The following values are all machine-learning estimates of the named functional's results, rather than calculations or measurements. Some random noise has been added.

Question: For one Co atom in an interstitial position at the Cr/SiGe(110) interface (remark: an idealized interface), what is the interfacial dopant segregation energy in ML-predicted r2SCAN? Answer: -2.3 eV.
ML-predicted r2SCAN predicts the interfacial work of separation for the interface between Pd(001) and Pd-ended PdCoO2(0001) (delafossite structure) containing N impurities at 8.5e14 cm⁻² (remark: not checked against measurements) to be 2.3 J/m2.
The short answer is that the ML-predicted r2SCAN bulk-to-interface segregation energy for the Zn-on-Ge substitution in the interfacial region of amorphous HfO2/Ge(001) (remark: an idealized interface; a learned potential made the glass) is -0.3 eV.
Turning to the C interstitial at the junction of BaGe and Si(001) (remark: an idealized interface), the ML-predicted r2SCAN best-site segregation energy (interface minus semiconductor interior) amounts to -1.7 eV.
System: Sb(0001) on TaSi2(10-11) (C40 structure) with 8.1 H atoms per square nanometre between them (remark: not checked against measurements); functional: ML-predicted r2SCAN; relaxed interfacial work of separation: 0.4 J/m2.
The ML-predicted r2SCAN value of the solute segregation energy (energy with the dopant at its preferred interface site less that with it in the semiconductor) for an interstitial Na atom where In meets Ge(111) (remark: an idealized interface) is -1.20 eV.
At the ML-predicted HSE06 level, the binding energy (neutral pair relative to its separate neutral parts, positive if bound) for an interstitial Cr atom paired with substitutional Zr at nearest-neighbour distance in silicon is 1.17 eV.
Within ML-predicted r2SCAN, the relaxed adhesion energy (work per area to split the interface, minimized over which surface keeps the impurity) for a layer of Pd(001) on a substrate of HfO2(-111) (baddeleyite structure) with Si at a dose of 2.3e14 cm^-2 sandwiched between them (remark: not checked against measurements) comes to about 0.89 J/m2.
Q: What is the ML-predicted HSE06 neutral complex binding energy for La occupying one Al site paired with interstitial Pt at nearest-neighbour distance in wurtzite AlN? A: about 0.6 eV.
The predicted relaxed film-substrate work of separation for NiSi2(110) (fluorite structure) coated with In(101), with 9.8e14 atoms/cm² of C at the boundary (remark: not checked against measurements), using ML-predicted r2SCAN, is 0.8 J/m².
Here the neutral complex binding energy for a defect pair in Cu2O (Pn-3m) with Cr at an interstitial site next to the Mo_i defect is given by ML-predicted HSE06 as about 3.20 eV.
The pair stabilization energy (energy saved by combining two neutral defects into a neutral complex) for the nearest-neighbour pair of the Pt-on-Si substitution and a substitutional Mn atom in Si, according to ML-predicted HSE06, is 0.9 eV.
Property: bulk-to-interface segregation energy; system: one Cu atom in an interstitial position placed at the NiGe-on-Si(111) interface (remark: an idealized interface); ML-predicted r2SCAN value: -1.6 eV.
The ML-predicted r2SCAN+rVV10 result for the separation energy per unit area (after relaxation, impurity kept on the side that minimizes the energy) of In(101) on rock salt-type VC(001) with 0.94 ML of C between them (remark: this method has passed no lab check, and failed one on pairs that react) is 0.88 J/m2.
